Rough figures, taken from calculations and perturbed at random

approximate HSE06 gives N at a site normally held by Se directly beside substitutional N on the Se site in sphalerite ZnSe (remark: the host may rearrange around N_Se–N_Se(+2)) a +2/-2 thermodynamic level below the CBM of 1.22 eV.
approximate HSE06 gives substitutional Sn on the In site with a single P atom replacing In as its nearest neighbour in zinc-blende InP an energy of the +3/+2 transition below the conduction band bottom of 0.91 eV.
approximate HSE06 predicts that a nearest-neighbor pair of a missing selenium atom and a rhenium atom occupying a tungsten site in 2H-WSe2 in P63/mmc has a distance of the +1/0 level below the conduction band of 1.09 eV.